Estimates, from a fitted model

Columns: ML-estimated bandgap [eV]; ML-estimated thermal conductivity [W/(m K)]; ML-estimated bulk modulus [gigapascals]; ML-estimated polycrystalline shear modulus [GPa]
SrHoCuSe0.6O2.4, 2.93 1.81 96 49
Ba2Ge2P3N9, 4.21 6.4 119 69
Ga4Sb4CdSe, 0.80 4.79 57 29
Bi0.6In1.4O3, 2.61 2.77 128 54
KEu2TaO6, 3.54 3.53 122 61
Cs2Sn0.95In0.03I5.97, 1.25 0.416 10.4 5.0
Bi13Se17Cl3, 0.69 0.62 37.3 18
Cu0.17Mg0.83SeO3, 3.26 2.64 54 33
Te3CO, 1.41 1.27 19.8 10
potassium trichlorostannate, 3.53 0.63 16.7 7.8
BaBiAsSe4 [C2/m], 1.10 0.52 26.9 15
Cs2AgBi0.04Sb0.96Br6, 2.14 0.380 22.9 9
BaIr2.8Rh1.2S8, 1.07 3.44 106 53
Cr0.06Mn0.94PTe3, 1.03 2.57 26.7 14
Cs0.83Fe1.72Se1.92Te0.08, 0.71 1.07 22.3 12
TiNaSb3Te2O14, 3.66 1.65 68 44